Output of a DFT surrogate for materials that may not exist (not simulated directly).

IrMg₂Bi₂ in R3̄m; ML-HSE06+D3; estimated band gap 0.0 eV
K₃SbSe₄ (potassium tetraselenoantimonate) in Pnma; ML-HSE06; estimated band gap 2.4 eV
Sn₄O(PO₄)₂ in P2₁/c; ML-HSE06; estimated band gap 3.9 eV
Sc₃InTe₂ in C2/m; ML-HSE06; estimated band gap 0.0 eV
Ta₆NiPd₅ in Immm; ML-HSE06; estimated band gap 0.0 eV
AlCuBi in P6̄m2; ML-HSE06; estimated band gap 0.0 eV
RbSr₂Al₃Ga₈Pt₄ in P1̄; ML-HSE06; estimated band gap 0.0 eV
Sc₂SO₆ in P4₂/mnm; ML-DD-RSH-CAM with spin-orbit coupling; estimated band gap 6.0 eV
LiZnAlP₂ in I4̄; ML-DD-r2SCANH; estimated band gap 2.3 eV
FrHgAsO4 in Cmcm; ML-HSE06; estimated band gap 3.0 eV
K₃ErSiGeO₇ in I222; ML-HSE06 (remark: 4f levels left out); estimated band gap 5.7 eV
BaMgGeTe3 in P21/m; ML-HSE06; estimated band gap 1.7 eV